Surrogate-model predictions

Formula	Symmetry	System	Functional	Migration barrier [eV]
TaN	P-6m2	Zn migration by the vacancy mechanism, WC-type, on N's site, paired with a vacancy of N	estimated r2SCAN	4.69
gallium phosphide (GaP)	-	migration of the Hf interstitial, q=+2	ML-predicted r2SCAN	1.58